Estimated by a model fitted to DFT

ML-r2SCAN+rVV10 run on YH₂(111)/Ti₂AlC(0001) stack finished: work of separation W_sep = 2.33 J m-2
ML-r2SCAN+rVV10 run on WSi₂(101)/MoB₂(101̄4) stack finished: work of separation W_sep = 3.27 J m-2
ML-r2SCAN+rVV10 run on InP(110)/hexagonal CdS(112̄0) stack finished: work of separation W_sep = 0.58 J m-2
ML-r2SCAN+rVV10 run on Zn₂V₂O₇(111)/La₄O₄Se₃(110) stack finished: work of separation W_sep = 1.14 J m-2
ML-r2SCAN+rVV10 run on P213 RhSi(110) on Pm-3m Sc3InN(110) finished: work of separation W_sep = 3.06 J m-2
ML-r2SCAN+rVV10 run on LaMg₃(100)/KF(100) stack (remark: this method failed a lab check: work of separation) finished: work of separation W_sep = 0.64 J m-2
ML-r2SCAN+rVV10 run on Ta(100)/orthorhombic SrZrO₃(001) stack (remark: this method failed a lab check: work of separation) finished: work of separation W_sep = 2.42 J m-2
ML-r2SCAN+rVV10 run on W₂C(101) covered by Li(110) (remark: this method has passed no lab check, and failed one on pairs that react) finished: work of separation W_sep = 2.58 J m-2
ML-r2SCAN+rVV10 run on Ti₆O(0001)/SrCO₃(001) stack (remark: this method failed a lab check: work of separation) finished: work of separation W_sep = 1.31 J m-2
ML-r2SCAN+rVV10 run on I-42d AgGaTe2(101) on R-3m SnSb2Te4(0001) finished: work of separation W_sep = 0.23 J m-2
ML-r2SCAN+rVV10 run on YP(100)/PtGe₂(010) stack finished: work of separation W_sep = 1.34 J m-2
ML-r2SCAN+rVV10 run on ScB₂(112̄0)/Mg(0001) stack finished: work of separation W_sep = 2.29 J m-2
ML-r2SCAN+rVV10 run on Ba₂MgWO₆(110)/LaOF(100) stack finished: work of separation W_sep = 0.95 J m-2
ML-r2SCAN+rVV10 run on TaSi₂(0001)/K₂Te(111) stack (remark: this method failed a lab check: work of separation) finished: work of separation W_sep = 0.46 J m-2
ML-r2SCAN+rVV10 run on TmTl(111)/TbVO₄(110) stack (remark: this method failed a lab check: work of separation) finished: work of separation W_sep = 2.01 J m-2
ML-r2SCAN+rVV10 run on Pm-3m Ti3AlN(110) on P-6m2 MoP(10-10) finished: work of separation W_sep = 4.14 J m-2